Machine-learning estimates, not calculations

hexagonal tantalum diboride (0001)/kagome CoSn(0001) stack / ML-predicted r2SCAN+rVV10 / work per unit area to separate the interface into two free surfaces: 5.3 J/m2
TiAl(101) on V2C(110) (ζ-Fe2N structure) / ML-predicted r2SCAN+rVV10 (remark: this method has passed no lab check, and failed one on pairs that react) / reversible work per unit area to separate the interface into two free surfaces: 4.02 J/m2
body-centered tetragonal indium(101)/orthorhombic titanium digermanide (001) stack / ML-predicted r2SCAN+rVV10 / work per unit area to separate the interface into two free surfaces: 1.41 J/m2
antifluorite dirhodium phosphide (110)/hexagonal beryllium(10-11) stack / ML-predicted r2SCAN+rVV10 / work per unit area to separate the interface into two free surfaces: 3.5 J/m2
hexagonal cadmium sulfide (10-10)/cubic strontium oxide (100) stack / ML-predicted r2SCAN+rVV10 / work per unit area to separate the interface into two free surfaces: 0.73 J/m2
tetragonal ditantalum boride (211)/tetragonal TiAlN2(001) [rock salt (100)] stack / ML-predicted r2SCAN+rVV10 / work per unit area to separate the interface into two free surfaces: 2.89 J/m2
Co(0001) on WSi-ended W5Si3(110) (W5Si3 structure) / ML-predicted r2SCAN+rVV10 (remark: this method has passed no lab check, and failed one on pairs that react) / reversible work per unit area to separate the interface into two free surfaces: 4.64 J/m2
orthorhombic Ta5B6(010)/tetragonal Zr3GeO8(001) stack / ML-predicted r2SCAN+rVV10 (remark: this method failed a lab check: work of separation) / work per unit area to separate the interface into two free surfaces: 1.64 J/m2